1. BeZnSi2As4 (I-4): ML-r2SCAN static dielectric constant 11.6
2. monoclinic magnesium manganese chloride MgMnCl<sub>6</sub> (No. 5): ML-r²SCAN+U+rVV10 and HSE06 static dielectric constant 6.29
3. monoclinic manganese gallium iodide MnGaI<sub>5</sub> (No. 15): ML-r²SCAN+U and HSE06 static dielectric constant 7.1
4. orthorhombic barium bismuth oxide Ba<sub>2</sub>Bi<sub>2</sub>O<sub>5</sub> (No. 55): ML-r2SCAN static dielectric constant 29.7
5. monoclinic Y<sub>2</sub>Cs<sub>2</sub>B<sub>2</sub>TeO<sub>10</sub> (No. 14): ML-r2SCAN static dielectric constant 9.9
6. trigonal barium calcium lead oxide Ba<sub>3</sub>CaPb<sub>2</sub>O<sub>6</sub> (No. 164): ML-r²SCANh static dielectric constant 16.2
7. orthorhombic MoAl<sub>2</sub>BO<sub>6</sub> (No. 62): ML-r²SCAN+U and HSE06 static dielectric constant 9.0
8. orthorhombic lithium barium plutonium selenide LiBaPuSe<sub>3</sub> (No. 63): ML-r²SCAN and r²SCAN+rVV10 static dielectric constant 14.5